Surrogate-model predictions

{"compound": "alpha-quartz SiO2", "space_group": "P3221", "system": "P on Si's site next to S on O's site", "method": "estimated HSE", "binding energy of the complex (Fermi energy at the valence band edge, positive means attraction) [eV]": -1.33}
{"compound": "hafnium zirconium oxide HfZrO₄", "space_group": "Pc", "system": "Feᵢ–F_{O} complex, an ordered alloy", "method": "ML-estimated HSE", "binding energy of the complex (F_{O}× + Feᵢ′ ⇌ (F_{O}–Feᵢ)′, positive means attraction) [eV]": 0.68}
{"compound": "ferroelectric orthorhombic HfO₂", "system": "Ta_{Hf}–Cd_{Hf} complex", "method": "estimated HSE", "binding energy of the complex (neutral defects, positive means attraction) [eV]": 4.02}